# Surrogate-model predictions for known or invented materials (not first-principles results)

Crystal & Symmetry & Theory & WF [eV] \\
\hline
In13Tm3Ca2Sb2(211) surface & No. 123 & ML-r2SCAN & 3.8 \\
CuAc2O2(001) surface & No. 139 & ML-r2SCAN & 2.9 \\
K6Ba(100) surface & No. 65 & ML-r2SCAN & 2.2 \\
BiSn8Ba3(01-11) surface & No. 156 & ML-r2SCAN & 3.5 \\
Ru7Mg4P6(211) surface & No. 229 & ML-r2SCAN & 4.2 \\
ZnCoAs(112) surface & No. 62 & ML-r2SCAN & 4.6 \\
Ru2CaGeC(001) surface & No. 63 & ML-r2SCAN & 3.2 \\
CoZr2Sc(010) surface & No. 62 & ML-r2SCAN & 3.3 \\
Pd5CaSi2(103) surface & No. 71 & ML-r2SCAN & 4.3 \\
BeMgGe(001) surface & No. 62 & ML-r2SCAN & 3.6 \\
Cu2Sr(011) surface & No. 74 & ML-r2SCAN & 2.3 \\
ScMg5S6(001) surface & No. 12 & ML-r2SCAN & 3.2 \\